Estimated by a model fitted to DFT

AlTi4N3(0001)/MgTe(10-10) by estimated r²SCAN+rVV10 (remark: this method failed a lab check: work of separation) -> work of separation W_sep 1.76 J/m²
hexagonal MoS2(0001)/KHoS2(0001) by estimated r²SCAN+rVV10 -> work of separation W_sep 0.25 J/m²
tetragonal HfO2(001)/CaWO4(001) by estimated r²SCAN+rVV10 -> work of separation W_sep 2.35 J/m²
LaSeF(0001)/MnTe(0001) by estimated r²SCAN+rVV10 -> work of separation W_sep 1.03 J/m²
P63/mmc Ru(10-11) on Pm-3m Sr3SnO(100) by estimated r²SCAN+rVV10 -> work of separation W_sep 2.42 J/m²
AgMg(110) on molybdenum disilicide-type MoSi2(001) by estimated r²SCAN+rVV10 (remark: this method has passed no lab check, and failed one on pairs that react) -> work of separation W_sep 2.16 J/m²
TiSi(110)/PdCu3(100) by estimated r²SCAN+rVV10 -> work of separation W_sep 3.1 J/m²
Li(100)/Co2MnGa(111) by estimated r²SCAN+rVV10 -> work of separation W_sep 2.67 J/m²